* CaMo2S3 (P-1): ML-r²SCAN+rVV10 (remark: without LO-TO splitting) highest zone-center phonon 413 cm-1
* BaMg5C3 (Cmcm): ML-r2SCAN (remark: without LO-TO splitting) highest zone-center phonon 695 cm-1
* Ba3P4O9 (R-3): ML-r2SCAN (remark: without LO-TO splitting) highest zone-center phonon 1049 cm-1
* Ti2C3O10 (Cmm2): ML-r2SCAN (remark: without LO-TO splitting) highest zone-center phonon 1672 cm-1
* BaBiAgSe2S (Cmcm): ML-r²SCAN+rVV10 (remark: without LO-TO splitting) highest zone-center phonon 241 cm-1
* SrFeAl3 (Pm-3m): ML-r2SCAN (remark: without LO-TO splitting) highest zone-center phonon 425 cm-1
* RbGdSiSe4 (P21): ML-r²SCAN+rVV10 (remark: without LO-TO splitting) highest zone-center phonon 459 cm-1
* Mg14SiMo7Rh2Se26 (P-1): ML-r²SCAN+rVV10 (remark: without LO-TO splitting) highest zone-center phonon 371 cm-1
* LiAlSnSe4 (I-4): ML-r²SCANh (remark: without LO-TO splitting) highest zone-center phonon 395 cm-1
* K3NiS2 (R-3c): ML-r2SCAN (remark: without LO-TO splitting) highest zone-center phonon 382 cm-1
* C7H8O9PbS (P-1): ML-r2SCAN (remark: without LO-TO splitting) highest zone-center phonon 3508 cm-1
* CaTeO4 (P2_1/c): ML-r²SCAN+U (remark: without LO-TO splitting) highest zone-center phonon 801 cm-1
* GeRu2O6 (C2/m): ML-r2SCAN (remark: without LO-TO splitting) highest zone-center phonon 732 cm-1
* LiCuZnGePo4 (I-4): ML-r²SCAN+rVV10 (remark: without LO-TO splitting) highest zone-center phonon 296 cm-1
* Pt4Au2O11 (P2_1/c): ML-PBEsol+U (remark: without LO-TO splitting) highest zone-center phonon 702 cm-1
* BaSr2SbP (P4mm): ML-r²SCAN+rVV10 (remark: without LO-TO splitting) highest zone-center phonon 245 cm-1
* Tl2PoO4 (Pnma): ML-r2SCAN (remark: without LO-TO splitting) highest zone-center phonon 663 cm-1
* Mg3Ag8Sb3Te3S12 (P4/mmm): ML-r²SCAN+rVV10 (remark: without LO-TO splitting) highest zone-center phonon 346 cm-1
* BaMn(PO4)2 (C2/m): ML-r²SCAN+U (remark: without LO-TO splitting) highest zone-center phonon 1173 cm-1
* YScH2Br4 (P-6m2): ML-r²SCAN+rVV10 (remark: without LO-TO splitting) highest zone-center phonon 1201 cm-1
* MgCaFeF6 (P42nm): ML-r²SCAN+U (remark: without LO-TO splitting) highest zone-center phonon 527 cm-1
* HgGa2Ge2Si4Se2 (P-3m1): ML-r²SCAN+rVV10 (remark: without LO-TO splitting) highest zone-center phonon 445 cm-1
* Ba4Re3TaO12 (R-3m): ML-r2SCAN (remark: without LO-TO splitting) highest zone-center phonon 805 cm-1
* KRhO2 (R-3m): ML-r2SCAN (remark: without LO-TO splitting) highest zone-center phonon 540 cm-1